Within an ML model of a dielectric-dependent hybrid+SOC, the β-Al1.25In0.25Ga0.5O3/β-Al0.5In0.25Ga1.25O3 heterojunction, pseudomorphic on β-Al0.25Ga1.75O3(010) (remark: this method failed a lab check) is found to have a band offset CBM(β-Al0.5In0.25Ga1.25O3) − CBM(β-Al1.25In0.25Ga0.5O3) of -0.53 eV.